Estimates from a network trained on simulations (not first-principles results).

ML-DFT (r2SCAN) run on TeNiN (space group P63mc) finished: imaginary dielectric function ε_2(633 nm) = 12